ML estimates

MgGe amorphous alloy (atomic ratio Mg:Ge = 74:26, mass density 2.350 g cm⁻³) / ML-r2SCAN+rVV10 (remark: a learned potential made the glass) / E: 61 GPa
amorphous Hf70Y30 oxynitride with 30% N / ML-r2SCAN+rVV10 (remark: a learned potential made the glass) / E: 141 GPa